These notes report only estimates from a machine-learned model of what the named methods would give, not calculations or measurements. Some random noise has been added.

The surrogate HSE06 prediction for the binding energy (separated minus paired, all defects neutral) of the nearest-neighbour pair of Fe on the Ge sublattice and an interstitial Al atom in SiGe, ordered as zinc blende (the real alloy is random) is 2.6 eV.
The surrogate r2SCAN result for the relaxed work of separation (cost per unit area of detaching the film, with the impurity on the more favourable face) of Ni(111) on bixbyite-type Y2O3(110) with Cl at a dose of 5.1e14 cm^-2 where the two meet (remark: not checked against measurements) is 0.4 J/m².
The segregation energy per dopant atom obtained with surrogate r2SCAN for In at a site normally held by Ge at an interface site in the Y3Si5 (AlB2 type with ordered vacancies)/Ge(001) stack (remark: an idealized interface) is -0.72 eV.
Going by surrogate r2SCAN+rVV10, the work of separation (relaxed, with the impurity staying on whichever surface gives the lower energy) for CuPd(110) in contact with monoclinic tungsten trioxide-type WO3(010) across an interface containing an amount of Al equivalent to 3/4 ML (remark: this method failed a lab check: a work of adhesion's change between two substrates) should be 2.0 J/m².
The surrogate r2SCAN prediction for the relaxed work of separation of Cu3Au(111) deposited over H at 8.2 atoms per nm² on IrO2(101) (rutile structure) (remark: not checked against measurements) is 1.30 J/m².
We report the surrogate r2SCAN interface segregation energy for the Ag_i defect placed at the amorphous La0.9Ga0.1O1.5-on-SiGe(001) interface (remark: an idealized interface; a learned potential made the glass) as -1.66 eV.
